Calculated results with some random noise added

approximate HSE06 run on SiC (P63mc), Cl migration by the interstitial mechanism, 4H, charge -1 finished: migration barrier (within the (0 0 1) plane) = 1.03 eV